Surrogate-model predictions

[estimated r2SCAN+rVV10] Ga(010)/Pd2Si(10−11) interface (remark: this method has passed no lab check, and failed one on pairs that react): interfacial work of separation = 2.42 J m-2
[estimated r2SCAN+rVV10] Fm-3m Rb2O(111)/Fm-3m Cs2SnCl6(111) stack: interfacial work of separation = 0.43 J m-2
[estimated r2SCAN+rVV10] Cmc21 MoP2(010)/P63mc AlN(10-10) stack (remark: this method failed a lab check: work of separation): interfacial work of separation = 1.88 J m-2
[estimated r2SCAN+rVV10] Pm-3m YbHg(111)/P63/mmc Cr2AlC(0001) stack: interfacial work of separation = 2.6 J m-2
[estimated r2SCAN+rVV10] I4/m Ti5Se4(110)/Im-3m Fe(111) stack: interfacial work of separation = 1.98 J m-2
[estimated r2SCAN+rVV10] Hf(0001)/MgCO3(10−14) interface (remark: this method failed a lab check: a work of adhesion's change between two substrates): interfacial work of separation = 0.91 J m-2
[estimated r2SCAN+rVV10] Im-3m V(110)/R-3m LaCuO2(01-12) stack (remark: this method failed a lab check: work of separation): interfacial work of separation = 2.78 J m-2
[estimated r2SCAN+rVV10] Fm-3m CrN(100) on I-42d CuGaSe2(101): interfacial work of separation = 1.06 J m-2
[estimated r2SCAN+rVV10] R-3m Bi2Te2Se(0001)/P-3m1 CaI2(0001) stack: interfacial work of separation = 0.21 J m-2
[estimated r2SCAN+rVV10] Ga(010)/layered boron nitride-structured BN(0001) interface (remark: this method failed its lab check): interfacial work of separation = 0.29 J m-2
[estimated r2SCAN+rVV10] Fm-3m LaMg3(100)/P-6m2 TaN(10-10) stack: interfacial work of separation = 2.26 J m-2
[estimated r2SCAN+rVV10] Pm-3m YbHg(111)/Pm-3m TbMg(100) stack: interfacial work of separation = 2.1 J m-2
[estimated r2SCAN+rVV10] Mo(110)/Zr-terminated ZrB2(0001) interface (remark: this method has passed no lab check, and failed one on pairs that react): interfacial work of separation = 4.65 J m-2
[estimated r2SCAN+rVV10] P63/mmc AuSn(10-10)/Fm-3m Rb2TeCl6(110) stack (remark: this method failed a lab check: work of separation): interfacial work of separation = 0.29 J m-2
[estimated r2SCAN+rVV10] Pm-3m VIr3(100)/Pm-3m TiIr3(110) stack: interfacial work of separation = 6.01 J m-2
[estimated r2SCAN+rVV10] P63/mmc Re(0001)/F-43m InP(110) stack (remark: this method failed a lab check: work of separation): interfacial work of separation = 2.67 J m-2
[estimated r2SCAN+rVV10] I-42d AgGaSe2(110)/Fm-3m YN(100) stack: interfacial work of separation = 0.68 J m-2
[estimated r2SCAN+rVV10] P42/m La2Pd2O5(100)/P63/mmc TlInS2(0001) stack: interfacial work of separation = 0.47 J m-2
[estimated r2SCAN+rVV10] Pnma CoB(001)/Pnnm OsAs2(010) stack (remark: this method failed a lab check: work of separation): interfacial work of separation = 3.02 J m-2
[estimated r2SCAN+rVV10] C2/m BaBiO3(111)/Fm-3m CsH(110) stack: interfacial work of separation = 0.87 J m-2
[estimated r2SCAN+rVV10] Cu(111)/ZrSi2(001) interface (remark: this method has passed no lab check, and failed one on pairs that react): interfacial work of separation = 2.8 J m-2
[estimated r2SCAN+rVV10] I41/amd Sn(100)/C2/m NbAs2(20-1) stack: interfacial work of separation = 1.44 J m-2
[estimated r2SCAN+rVV10] F-43m GaSb(100)/Cmce Ba2PdF6(100) stack: interfacial work of separation = 0.94 J m-2
[estimated r2SCAN+rVV10] R-3m RbTbS2(0001) on C2/m BiSe2(10-1): interfacial work of separation = 0.47 J m-2
[estimated r2SCAN+rVV10] Pm-3m PrCd(110)/Fd-3m MgAl2O4(110) stack (remark: this method failed a lab check: work of separation): interfacial work of separation = 1.65 J m-2
[estimated r2SCAN+rVV10] C2/m CoGe(110)/Fm-3m Al(110) stack: interfacial work of separation = 3.04 J m-2
[estimated r2SCAN+rVV10] I4/mcm CuAl2(110)/Fm-3m Ni(100) stack: interfacial work of separation = 4.52 J m-2
[estimated r2SCAN+rVV10] I-43d Y2C3(110) on R-3m Ba3Nb2O8(01-12) (remark: this method failed a lab check: work of separation): interfacial work of separation = 1.31 J m-2
[estimated r2SCAN+rVV10] P-3m1 ZrTe2(0001) on Fm-3m LaBi(100): interfacial work of separation = 0.62 J m-2
[estimated r2SCAN+rVV10] V(110)/TiO2-terminated SrTiO3(001) interface (remark: this method failed a lab check: a work of adhesion's change between two substrates): interfacial work of separation = 2.97 J m-2
[estimated r2SCAN+rVV10] Pnma Pt2Ge3(001)/P4/nmm LaOF(101) stack (remark: this method failed a lab check: work of separation): interfacial work of separation = 0.9 J m-2
[estimated r2SCAN+rVV10] Pm-3m PrMg(100)/Cmcm LaRh(010) stack: interfacial work of separation = 1.66 J m-2